Estimates, from a fitted model

# ML-estimated band gap [eV]; ML-estimated thermal conductivity [W/(m K)]; ML-estimated static dielectric constant; ML-estimated electronic dielectric constant; ML-estimated highest optical phonon frequency [meV]
Sr0.2Ba0.8Sc2Se4O12: 4.80, 1.44, 12, 3.4, 110
orthorhombic Dy3RuO7 (space group #63): 1.39, 1.87, 24, 5.4, 96.7
I2O7: 3.11, 5.6, 7.6, 3.9, 113
Ge0.99Si0.01AsSe: 1.63, 2.13, 11, 9, 44.0
GaAs0.94P0.06: 1.46, 16.9, 13, 11, 40.8
Nb2Tl3CuS12: 1.23, 0.99, 16, 7.2, 62.5
InSeF: 2.17, 2.75, 13, 5.2, 42.8
Zn0.31Mg0.69S: 4.36, 4.76, 7.6, 4.2, 46.7
Sb0.05As0.95PO4: 4.96, 2.47, 9, 3.2, 147
Zn2Al3RhO8: 3.38, 4.88, 9, 3.7, 92.9
trigonal HfSe1.91Te0.09 (space group #164): 1.02, 3.91, 32, 9, 28.5
AgHfGaS4: 1.97, 1.07, 16, 6.6, 48.2
In0.94Al0.06Se: 1.35, 3.98, 10, 7.5, 37.3
Bi0.6Sb0.4SI: 1.65, 0.67, 50, 10, 36.6
Yb2ZnO4: 4.33, 4.46, 15, 3.8, 81.1
HgICl: 3.11, 0.433, 12, 4.6, 35.7
CdTe0.04Se0.96: 1.68, 4.34, 10, 6.2, 23.4
BaZnAsCl: 1.50, 1.45, 14, 6.7, 29.4
cubic CsAl0.2W1.8O6 (space group #227): 3.36, 1.67, 22, 4.1, 129
Rb2CuSb3Se6: 1.18, 0.58, 23, 8, 28.4
Al1.12Sb0.88Te0.15: 1.60, 11.9, 12, 10, 43.8
Rb2SrGeS4: 3.65, 0.97, 9, 4.0, 51.2
Na3Ta6Ti4NbO27: 3.39, 1.72, 52, 4.8, 115
Ba2La3AgO7: 3.72, 1.18, 27, 4.4, 72.8